Estimated by a model fitted to DFT

Within ML-estimated r2SCAN+rVV10, the ZrIr3(111)/MgPdF6(01-12) interface (remark: this method failed a lab check: work of separation) is found to have a work of separation of 3.02 J/m². Within ML-estimated r2SCAN+rVV10, the Sr2Si(001)/NdOCl(001) interface is found to have a work of separation of 0.46 J/m². Within ML-estimated r2SCAN+rVV10, P63/mmc Co(10-10) on Pnma ZrGe(001) is found to have a work of separation of 3.12 J/m². I4/m Zr5Te4(100) on Fm-3m Co2MnGa(110) was studied in ML-estimated r2SCAN+rVV10, where its work of separation equals 1.72 J/m². the Ni3Ge(111)/Na3P(0001) interface was studied in ML-estimated r2SCAN+rVV10 (remark: this method failed a lab check: work of separation), where its work of separation equals 0.92 J/m². the LaScO3(100)/Si(100) interface was studied in ML-estimated r2SCAN+rVV10, where its work of separation equals 1.59 J/m². Within ML-estimated r2SCAN+rVV10, Fm-3m ThN(100) on Pm-3m KHgF3(100) (remark: this method failed a lab check: work of separation) is found to have a work of separation of 5.57 J/m². the YIr2(100)/BaSb2O6(10-12) interface was studied in ML-estimated r2SCAN+rVV10 (remark: this method failed a lab check: work of separation), where its work of separation equals 2.98 J/m². Fe(110) deposited on BaF2(111) (fluorite structure) was studied in ML-estimated r2SCAN+rVV10 (remark: this method failed a lab check: a work of adhesion's change between two substrates), where its work of separation equals 0.71 J/m². Within ML-estimated r2SCAN+rVV10, the BaMg2Sb2(0001)/CaMg2Bi2(0001) interface is found to have a work of separation of 1.3 J/m². the Mo2C(010)/CuSe2(001) interface was studied in ML-estimated r2SCAN+rVV10, where its work of separation equals 2.89 J/m². I4/mcm Ta5Si3(211) on Fm-3m BaTe(100) was studied in ML-estimated r2SCAN+rVV10 (remark: this method failed a lab check: work of separation), where its work of separation equals 0.91 J/m².